Surrogate-model predictions

P-4m2 AlGaAs2(100) [zincblende (110)] on Immm RbO(001) was studied in surrogate r2SCAN+rVV10, where its work of separation equals 0.43 J/m².

orthorhombic Ni2Si(100)/cubic SrO(100) was studied in surrogate r2SCAN+rVV10 (remark: this method failed a lab check: work of separation), where its work of separation equals 1.69 J/m².

Within surrogate r2SCAN+rVV10, Fd-3m LaPt2(111) on I-42m Cu2ZnGeSe4(103) (remark: this method failed a lab check: work of separation) is found to have a work of separation of 1.88 J/m².

Within surrogate r2SCAN+rVV10, hexagonal SrPd5(11-21)/cubic HfRu(110) is found to have a work of separation of 3.77 J/m².